crystal	symmetry	system	theory	remark	result
RbBeBO₃	P2₁/c	(010) surface	ML-r²SCAN	-	ionization potential 4.88 eV
amorphous Hf62Sr38 oxide	-	-	ML-r²SCAN+rVV10	a learned potential made the glass	Young's modulus 97 GPa